Estimates, from a fitted model

Columns: ML-estimated Poisson ratio; ML-estimated volume per atom [Å³]; ML-estimated compression modulus [gigapascals]
BaInFeO4 | 0.32, 14.7, 110
HgSe0.05Te0.95 (space group F-43m) | 0.35, 33, 44
Ru7H11 | 0.32, 7.2, 200
Ag2Sn3Ge9Bi2S16 | 0.26, 23, 38
Kr0.9Ni0.1 | 0.28, 39, 6.0
CoTiNi2Sb2 | 0.29, 16.3, 130
Zr3SiC2 | 0.21, 14.8, 170
Ge0.96Ti3Si0.04C2 | 0.20, 12.2, 190
Al0.05Ti0.95 | 0.32, 17.4, 100
Rb2P4O11 | 0.23, 15.1, 30
WC0.9566N0.0503 | 0.20, 10.3, 400
Al2N0.85P0.15Nb3 (space group P4132) | 0.25, 14.6, 210
Yb3Cd2 | 0.26, 30, 34
Al0.8Au0.044Co6.32W0.836 | 0.29, 11.6, 210
Ca2Ga18Si7 | 0.29, 19.2, 67
Fe2HoAsO7 | 0.33, 12.2, 140